At the ML-r²SCANh level, Ba2ThO4 in Pnma shows an electronic permittivity of 3.8.

According to ML-r²SCAN+rVV10 with HSE06 band edges, a film of TlCl (100) on trigonal SiO2 (10-10) has a valence offset (film less substrate) of 3.2 eV.

At the ML-r²SCAN with HSE06's shift level, amorphous Sr52P48 oxide (remark: a learned potential made the glass; this method failed a lab check) shows an estimated Tauc gap of 6.4 eV.

According to ML-DFT-r2SCAN, a (100) slab of Hg2RaO2 in C2/c (from the bulk band edges) has an ionization potential of 4.7 eV.

According to ML-DFT-r2SCAN, amorphous Fe76Ge16Pb3B5 (remark: a learned potential made the glass) has a formation energy of 0.1 eV/atom.

At the ML-DFT-r2SCAN level, CaZrGa4Cu10 in Imm2 shows a plasma frequency of 4.2 eV.

At the ML-HSE06+SOC level, the Hg0.0625Zn0.9375Se0.5Te0.5–ZnMgSe (Zn content 43.75%) heterointerface, strained to Al0.375Ga0.625P (001) (remark: this method failed a lab check) shows an electron barrier from the first layer into the second of 0.0 eV.

According to ML-r²SCAN with HSE06 band edges, TiNi2Ga on ZnO(000-1) (remark: this method failed a lab check) has an electron barrier of 0.2 eV.

At the ML-DFT-r2SCAN level, Sc2Ta3Ge3N in P3m1 shows a shear modulus of 96 GPa.

According to ML-r²SCAN with hybrid band edges, the amorphous Er0.5Sr0.5O0.91N0.23–GaN interface (remark: a learned potential made the glass; this method failed a lab check; 4f levels left out) has an electron barrier of 0.8 eV.

According to ML-DFT-r2SCAN, CaLu3Zr6C4O8 in P3m1 has a shear modulus of 98 GPa.

According to ML-r²SCAN+D3, amorphous As11Ge29Se60 (remark: a learned potential made the glass) has a formation energy of -0.1 eV/atom.

At the ML-DFT-r2SCAN level, CaSb(HTeO6)(OH)F in P21/c shows a bulk modulus of 69 GPa.

At the ML-DFT-r2SCAN level, RhGa/Ga2AsSb (001) shows an interface energy of 0.8 J/m².

At the ML-DFT-r2SCAN level, AgCd3AlTeS4 in P1 shows a formation energy of -0.8 eV per atom.

According to ML-HSE06+SOC, the In0.9375Al0.0625As0.875Sb0.125–InAlAs (In content 81.25%) heterointerface, strained to InAs (110) (remark: this method failed a lab check) has an electron barrier from the first layer into the second of 0.1 eV.